Values estimated by a neural network for materials that may not exist.

formula, symmetry, system, method, ionization energy [eV]
BeAlAsS, P2221, (110) surface, ML-r²SCAN+rVV10, 5.87